# Neural-network predictions for real and hypothetical materials (not first-principles results)

With ML-r²SCAN+rVV10 with HSE06 band edges, we obtain for a Pd (001)/Al2O3 (11−20) (corundum structure) stack a barrier height ΦBn of 3.82 eV.

Calculations on the (101) facet of Ba4Fe4O11 in P1, #1 with ML-r²SCAN yield an ionization potential of 3.67 eV.

Calculations on Zr6NiSi2 in P-62m with ML-PBEsol yield a resistivity ρ at 300 K of 64 μΩ-cm.

With an ML model of the study of a defect (r²SCAN, against HSE06's band edges), we obtain for a cobalt dopant on a holmium site in CaHo2O4 in P2_1/c, #14 (remark: further charges may be stable) an energy of formation of the defect with the Fermi energy at the gap centre, in the growth limit that favours it of 0.99 eV.

With ML-r²SCAN, we obtain for Hf4GeAs in P4/mcc a plasma energy ħω_p of 3.56 eV.

With ML-r²SCAN, we obtain for the Cu_Pd–Pd_Cu double antisite in Y2Pd2Cu15 in R-3m, #166 (charge: 0) a ΔE for site exchange of a nearby atom pair of -0.04 eV.

Calculations on CoSbO3 in R3m, #160 with ML-r²SCAN+U+rVV10 yield a predicted band gap of 2.60 eV.

Calculations on an Y3Ge4 (001) [Cmcm]/Co2MnSi (110) [Fm-3m] stack with ML-r²SCAN+rVV10 (remark: this method failed a lab check) yield a W_sep of 2.69 J m-2.